Q: What does ML-r2SCAN give for NbO₆Sr₂Ta (space group No. 225)?
A: The interband contribution to ε_2 at 5 eV is 1.57.

Task: estimate the ML-r2SCAN result for PScSeTi (space group No. 160).
Answer: interband contribution to ε_2 at 5 eV 8.9

Q: What does ML-r2SCAN give for DyNiSi2 (space group Cmcm)?
A: The interband contribution to ε_2 at 5 eV is 9.8.

Q: What does ML-r2SCAN give for Y2IrGe2 (space group P4/mbm)?
A: The interband contribution to ε_2 at 5 eV is 9.7.

Task: estimate the ML-r2SCAN result for GaInMg₃ (space group No. 11).
Answer: interband contribution to ε_2 at 5 eV 1.21

Task: estimate the ML-r2SCAN result for Ca₁₀CuGe₁₂Ir₁₈Rh₅ (space group No. 44).
Answer: interband contribution to ε_2 at 5 eV 6.94

Q: What does ML-r2SCAN give for Ag₅MgZn₂ (space group No. 42)?
A: The interband contribution to ε_2 at 5 eV is 3.18.

Task: estimate the ML-r2SCAN result for Rh₂SnZr₂ (space group No. 127).
Answer: interband contribution to ε_2 at 5 eV 11.7

Q: What does ML-r2SCAN give for AuIrMg (space group No. 8)?
A: The interband contribution to ε_2 at 5 eV is 6.79.

Q: What does ML-r2SCAN+rVV10 give for Au₂BeRhSr₄ (space group No. 187)?
A: The interband contribution to ε_2 at 5 eV is 2.80.

Q: What does ML-r2SCAN give for AgCa₆Ga₅Sr₂₆W (space group No. 123)?
A: The interband contribution to ε_2 at 5 eV is 2.24.

Q: What does ML-r2SCAN give for Ti3RuIr2 (space group P4/mmm)?
A: The interband contribution to ε_2 at 5 eV is 14.8.

Q: What does ML-r2SCAN give for Al₄Ca₂Hf (space group No. 99)?
A: The interband contribution to ε_2 at 5 eV is 6.15.

Q: What does ML-r2SCAN give for Lu₅N₄Y (space group No. 164)?
A: The interband contribution to ε_2 at 5 eV is 4.96.

Task: estimate the ML-r2SCAN result for PdPt₂Sr (space group No. 166).
Answer: interband contribution to ε_2 at 5 eV 5.06

Q: What does ML-r2SCAN give for LaPt₃Rh₂Si₂Sr (space group No. 123)?
A: The interband contribution to ε_2 at 5 eV is 6.87.

Q: What does ML-r2SCAN give for Sc5MgIn4 (space group Pmmm)?
A: The interband contribution to ε_2 at 5 eV is 10.0.

Task: estimate the ML-r2SCAN result for CaCu5In (space group R-3m).
Answer: interband contribution to ε_2 at 5 eV 5.12

Q: What does ML-r2SCAN give for Pd₄Sn₃Ta₃ (space group No. 8)?
A: The interband contribution to ε_2 at 5 eV is 11.1.

Q: What does ML-r2SCAN give for AgAuCuIn5 (space group Imm2)?
A: The interband contribution to ε_2 at 5 eV is 2.84.

Task: estimate the ML-r2SCAN result for Co9Ni15Mo6Rh10 (space group P4/mmm).
Answer: interband contribution to ε_2 at 5 eV 6.59

Task: estimate the ML-r2SCAN result for Ba₃Ga₄Sn₄ (space group No. 12).
Answer: interband contribution to ε_2 at 5 eV 5.94

Q: What does ML-r2SCAN give for CoCuGa₂ (space group No. 225)?
A: The interband contribution to ε_2 at 5 eV is 10.9.

Task: estimate the ML-r2SCAN result for InPd₂Sn₂ (space group No. 127).
Answer: interband contribution to ε_2 at 5 eV 6.60